According to ML-r2SCAN, Zn2GeSiN4(010) [Pc, No. 7] has an ionisation energy of 5.6 eV.

At the ML-r2SCAN+rVV10 level, BiScS3(11-20) [R3m, No. 160] shows an ionisation energy of 5.7 eV.